Surrogate-model predictions

At the ML-predicted HSE06 level, Si on O's site next to interstitial Cr in monoclinic HfO2 shows a pair binding energy (Si_O(+1) + Cr_i(+1) → Si_O–Cr_i(+2)) of 1.76 eV. At the ML-predicted HSE06 level, the complex formed by vanadium at an interstitial site and an Al substitutional on Ga in wurtzite GaN shows a complex binding energy (energy released on pairing) for neutral pair from neutral constituents of 0.07 eV.